Learned estimates of DFT results (not first-principles results):

Crystal  Space group  System  Method  Remark  Defect formation enthalpy at mid-gap EF under the growth conditions most favourable to the defect [eV]
AsS₂  P2₁, No. 4  Mo at the As position  an ML model of the study of a defect (r²SCAN+rVV10, against HSE06's band edges)  further charges may be stable  2.9